Re in Cu at 700 K; ML-r2SCAN; ΔG_seg at grain boundaries: -0.3 eV
Ga2CuIr (space group Fm-3m, No. 225); ML-r2SCAN; formation enthalpy: -0.2 eV/atom
CrPb3O6 (space group P21/m, No. 11), temperature: 300 K; ML-r2SCAN+U; κ_L (isotopically pure): 0.8 W/(m K)
Zr3Si8Al (space group P1); ML-r2SCAN; unscreened plasma frequency: 3.3 eV